Crystal	Space group	System	Method	Remark	Result
(SiO₂)₀.₆₀₈(ZnO)₀.₂₈₇(P₂O₅)₀.₁₀₅ glass	-	-	ML-r2SCAN	a learned potential made the glass	static dielectric constant 5.27
ZnF₂(110)/SrF₂(110) junction, fit 3	-	-	ML-r²SCAN+rVV10 with HSE06 band edges	-	hole barrier from the film into the substrate 0.35 eV
BeRuCOF₅	P1̄	-	ML-HSE06	-	predicted band-gap energy 2.74 eV
SrSc₂HfO₆	R3	missing O atom (V_O)	ML-r²SCAN with HSE06 band edges	further charges may be stable	(+/0) level relative to the valence band maximum 4.26 eV
In₀.₇₅Al₀.₂₅As/In₀.₀₆₂₅Ga₀.₉₃₇₅As₀.₁₂₅Sb₀.₈₇₅ heterojunction (substrate: GaSb(001))	-	-	ML-HSE06 + SOC	this method failed a lab check	electron barrier from the first layer into the second layer 0.38 eV
NdPdSi	I4/mmm	-	ML-r2SCAN	-	G 42.9 GPa
HgNi₆O₇	Pmm2	-	ML-r²SCAN+U	-	E_f -1.02 eV per atom
interface between PdZn and ZnO(101̄0)	-	-	ML-r²SCAN with HSE06 band edges	this method failed a lab check	n-type barrier height 0.15 eV
CaCuPb₂	Cmcm	-	ML-r2SCAN	-	predicted band-gap energy 0.00 eV
Re₂NiGe₃ (0 0 1)	Cmmm	-	an ML model of the study of adsorption in HSE06+D4 (starting from r²SCAN's structures)	-	HSE06-D4 Ead of H -1.04 eV
Ca₂Cu₂Co	C2	Co_Cu–Cu_Co double antisite, charge: 0	ML-r2SCAN	-	formation energy of a close antisite pair 0.07 eV
Bi₂Ni₂O₅	C2/m	-	ML-HSE06	-	predicted band-gap energy 2.51 eV
Ir₄NIn₅	P2₁	-	ML-r2SCAN	-	compression modulus 162 GPa
Ho₂CoSi₃ (1 1 1)	Fmmm	-	ML-RPBE	-	RPBE ΔE_ads(*O) -1.44 eV
Fm-3m Al(111) on Fm-3m AgBr(111)	-	-	ML-r²SCAN+rVV10	this method failed a lab check	work of separation 1.02 J m⁻²
ZnTe/In₀.₆₂₅Al₀.₃₇₅As heterojunction (substrate: InP(110))	-	-	ML-HSE06 + SOC	this method failed a lab check	hole barrier from the first layer into the second layer 0.24 eV
V₂CoNi₆	Fmmm	-	ML-r2SCAN	-	G 101 GPa
β-Al₀.₇₅In₀.₂₅GaO₃/β-Al₁.₂₅In₀.₂₅Ga₀.₅O₃ heterojunction (substrate: β-Ga₂O₃(010))	-	-	an ML model of a dielectric-dependent hybrid + SOC	this method failed a lab check	hole barrier from the first layer into the second layer 0.15 eV
BaZnAsF	P4/nmm	substitutional S impurity at the F site (S_F)	ML-r²SCAN with HSE06 band edges	further charges may be stable	(0/−) level relative to the valence band maximum 0.14 eV
MgBe₃Te₄	Pmn2₁	-	ML-HSEsol	-	εs 8.0
Y₂₀Hf₃Ni₁₅Ag₂	P1̄	-	ML-r2SCAN	-	E_f -0.30 eV per atom
La₆Mg₂Al₃In₄	Cmme	-	ML-r2SCAN	-	Drude plasma frequency 1.80 eV
Na₂Mg₂Al(PO₄)₃	Iba2	-	ML-r2SCAN	-	E_f -2.76 eV per atom
ErMnO₃	P2₁2₁2₁	Mn_Er–Er_Mn double antisite, charge: 0	ML-r²SCAN+U	-	formation energy of a close antisite pair 2.29 eV
Y₆AuIn₂	P4mm	Yᵢ migration, path: the easiest	ML-r²SCAN on a learned potential's paths	-	migration barrier 0.52 eV
BaSn₀.₅Ti₀.₅O₃/LaScO₃ heterojunction (substrate: SrHf₀.₅Ti₀.₅O₃(001))	-	-	an ML model of a dielectric-dependent hybrid + SOC	this method failed a lab check	hole barrier from the first layer into the second layer -0.28 eV
ZrMo2N4	P212121	interstitial Zr	ML-HSE06	further charges may be stable	(+/0) level relative to the valence band maximum 0.86 eV
Li2MgTi3O8	P4332	at 300 K	ML-r2SCAN	-	lattice thermal conductivity without isotope scattering 8.9 W/m·K
MgZn2BeO4	I-42m	-	ML-r²SCAN, quasi-harmonic to first order	-	direction-averaged linear expansion coefficient αL(300 K) computed with the r2SCAN functional 5.0 ×10⁻⁶ K⁻¹
Cs₂KSb (101̄3)	P6₃/mmc	from the bulk band edges	ML-HSE06	-	IP 2.07 eV
In₁₆Ge₃₉Te₄₅ glass (at.%)	-	-	ML-r²SCAN+rVV10	a learned potential made the glass	energy of formation from the elements -0.03 eV per atom
GeN2	Pa-3	Al on Ge's site	an ML model of the study of a defect (r²SCAN, against HSE06's band edges)	further charges may be stable	defect formation enthalpy at mid-gap EF under the growth conditions most favourable to the defect -0.91 eV